Within an ML model of a dielectric-dependent hybrid with spin–orbit coupling, the interface of NaTaO3 with Sr0.5Ca0.5Sn0.25Ti0.75O3 grown on PbHf0.5Ge0.5O3(001) (remark: this method failed a lab check) is found to have an E_c(Sr0.5Ca0.5Sn0.25Ti0.75O3) - E_c(NaTaO3) of -0.20 eV.
Within ML-r²SCAN+rVV10, orthorhombic CaAlO(BO3) (Ccc2) is found to have a predicted E_g of 5.37 eV.
orthorhombic Co2C(120) surface (Pnnm) was studied in ML-DFT-PBEsol, where its work function equals 4.93 eV.
Within ML-DFT-r2SCAN, tetragonal ordered Ho3ZnCu3Sn0.25Ge1.75(001) surface (P4/mmm) is found to have a specific surface energy of 1.32 J m-2.
Within ML-r²SCAN+rVV10 with HSE06 band edges, Pm-3m TbMg(111) on P63mc PbI2(0001) [4H polytype] (remark: this method failed a lab check; 4f levels left out) is found to have a Schottky barrier Φ_n of 0.33 eV.
monoclinic Na3Bi2PuS6 (C2/m) was studied in ML-DFT-r2SCAN, where its CBM effective mass equals 17.0 m0.
Vacancy-mediated Cu self-diffusion in monoclinic ZnCu2Bi2AsSe3O3 (C2) (ion charge: 1, path: the easiest) was studied in ML-r²SCAN on a learned potential's paths, where its migration energy barrier equals 0.52 eV.
the interface of ZnCdSe (Zn content 18.75%) with InGaSb (In content 6.25%) grown on InAs(110) was studied in ML-HSE06 with spin–orbit coupling (remark: this method failed a lab check), where its E_v(Zn0.1875Cd0.8125Se) - E_v(In0.0625Ga0.9375Sb) equals -1.54 eV.
Within ML-DFT-r2SCAN, non-crystalline Si0.61Al0.31Ti0.08O1.08N0.51 (remark: a learned potential made the glass) is found to have a predicted gap with tail states of 2.18 eV.
Within an ML model of the study of adsorption in HSE06 (starting from r²SCAN's structures), the (11-20) surface of TlTiSbO6 (P312) is found to have an OH adsorption energy (HSE06) of 1.31 eV.
monoclinic AgVS3 (Cm) was studied in ML-GW (G0W0 from r²SCAN), where its predicted E_g equals 0.65 eV.
orthorhombic SO(AsO4) (Pna21) was studied in ML-r²SCAN+U, with HSE06's ε∞, where its static k value equals 7.8.
The (111) surface of Sr2YInS5 (Cmc21) was studied in ML-DFT-r2SCAN, where its specific surface energy equals 0.65 J m-2.
Within ML-r²SCAN with HSE06 band edges, the point defect H_i in cubic Sr2CoTaO6 (Fm-3m) (remark: further charges may be stable) is found to have a (+1/0) level relative to the valence band maximum of 2.95 eV.
non-crystalline ZnO–SnO2–GeO2 (48 mol% ZnO, 40 mol% SnO2, 12 mol% GeO2) was studied in ML-r²SCAN+rVV10 (remark: a learned potential made the glass), where its ρ equals 5.97 g cm⁻³.
Within ML-r²SCAN+rVV10 with HSE06 band edges, an Al(111)/rock salt-type CaO(001) stack is found to have a Schottky barrier Φ_n of 1.64 eV.
Within ML-DFT-r2SCAN, the point defect V_Sn (q = 0) in tetragonal MnSn2 (I4/mcm) (Sn-rich) is found to have an energy of formation of 1.00 eV.
AlBeAs2 (C2/c) was studied in ML-DFT-r2SCAN, where its shear modulus G equals 37.1 GPa.
Within ML-r²SCAN+rVV10, monoclinic C7H7CaFO6 (C2/c) is found to have an effective mass (holes) of 10.5 m0.
Within ML-r²SCAN+rVV10 with HSE06 band edges, a tetragonal Co2B(110) contact on cubic NaBr(100) (remark: this method failed a lab check) is found to have a Schottky barrier Φ_n of 1.69 eV.
The Si–Y antisite pair in monoclinic Y5SiS5 (C2/m) (charge: 0) was studied in ML-DFT-r2SCAN, where its antisite pair formation energy (nearby sites) equals 6.67 eV.
monoclinic Hf4Ti2Nb2VC6(10-1) surface (C2/c) was studied in ML-BEEF-vdW, on RPBE's structures, where its Cl adsorption energy (BEEF-vdW) equals -2.58 eV.
monolayer PdSe2 contacted by Sc(10-10) was studied in ML-r²SCAN+rVV10, where its unrelaxed separation energy per unit area equals 6.50 J m-2.
Within ML-HSE06 with spin–orbit coupling, the interface of InGaSb (In content 18.75%) with In0.0625Al0.25Ga0.6875Sb grown on In0.125Al0.875Sb(001) (remark: this method failed a lab check) is found to have an E_c(In0.0625Al0.25Ga0.6875Sb) - E_c(In0.1875Ga0.8125Sb) of 0.28 eV.